Surrogate-model predictions

{"compound": "silicon", "system": "Be_i-Ni_i complex", "method": "ML-predicted HSE06", "binding energy evaluated at the valence band's top [eV]": 0.14}
{"compound": "θ-Al2O3", "space_group": "C2/m", "system": "Hf on Al's site next to Y on Al's site", "method": "estimated HSE06", "neutral complex dissociation energy [eV]": 0.33}
{"compound": "C", "space_group": "Fd-3m", "system": "Ge on the C sublattice as a nearest neighbour of interstitial Li", "method": "surrogate HSE06", "neutral complex dissociation energy [eV]": 0.67}
{"compound": "zinc-blende SiGe", "space_group": "F-43m", "system": "C interstitial as a nearest neighbour of substitutional B on the Ge site, an ordered alloy", "method": "estimated HSE06", "binding energy (positive if they attract) (Fermi level at the valence band's top) [eV]": 1.36}
{"compound": "monoclinic ZrO2", "system": "C occupying one O site and Zn occupying one Zr site side by side", "method": "ML-estimated HSE06", "binding energy for C_O(+6) + Zn_Zr(0) → C_O–Zn_Zr(+6) [eV]": 1.97}
{"compound": "monoclinic HfO2", "space_group": "P21/c", "system": "first-neighbour pair formed by K occupying one Hf site and Fe occupying one Hf site", "method": "ML-HSE06", "binding energy of the complex formed via Fe_Hf(-1) + K_Hf(-2) → Fe_Hf–K_Hf(-3) [eV]": 0.53}
{"compound": "quartz (SiO2)", "space_group": "P3221", "system": "vacancy of Si next to interstitial Na", "method": "ML-HSE06", "binding energy with the Fermi level at the valence band's top [eV]": 0.27}
{"compound": "hexagonal La2O3", "space_group": "P-3m1", "system": "first-neighbour pair formed by the N-on-O substitution and a single Li interstitial", "method": "estimated HSE06", "stabilization energy of the pair in N_O(+4) + Li_i(+1) → N_O–Li_i(+5) [eV]": -0.26}
{"compound": "germanium", "system": "complex of a Zn atom occupying a Ge site and interstitial O", "method": "surrogate HSE06", "energy gain upon Zn_Ge(-2) + O_i(0) + h⁺ → Zn_Ge–O_i(-1) [eV]": 0.13}
{"compound": "wurtzite ZnO", "system": "one Zn atom in an interstitial position paired with La substituting for Zn at nearest-neighbour distance", "method": "estimated HSE06", "binding energy associated with La_Zn(+1) + Zn_i(+2) + 2 e⁻ → La_Zn–Zn_i(+1) [eV]": -0.3}
{"compound": "rutile (TiO2)", "system": "Ca atom occupying a Ti site paired with P replacing an O atom", "method": "ML-estimated HSE06", "binding energy (positive if they attract) (Ca_Ti(-2) + P_O(+7) → Ca_Ti–P_O(+5)) [eV]": 1.21}
{"compound": "zircon, ZrSiO4", "system": "one F atom in an interstitial position immediately neighbouring S substituting for O", "method": "ML-predicted HSE06", "binding energy (positive if they attract) (Fermi level at the valence band's top) [eV]": 1.63}
{"compound": "bixbyite In2O3", "space_group": "Ia-3", "system": "Li substituting for In paired with Na at an In site", "method": "estimated HSE06", "neutral complex dissociation energy [eV]": 1.82}
{"compound": "cuprite Cu2O", "system": "extra, interstitial potassium atom beside a F_i interstitial", "method": "ML-estimated HSE06", "neutral-state association energy [eV]": 2.65}
{"compound": "cubic GaAs", "system": "Si_Ga-Te_As complex", "method": "ML-HSE06", "fixed-charge binding energy (q = +2) [eV]": -0.51}
{"compound": "β-Si3N4", "system": "first-neighbour pair formed by one Ca atom in place of a host Si atom and the C_N substitutional defect", "method": "ML-predicted HSE06", "binding energy (positive if they attract) (C_N(+1) + Ca_Si(+1) + h⁺ → C_N–Ca_Si(+3)) [eV]": 2.55}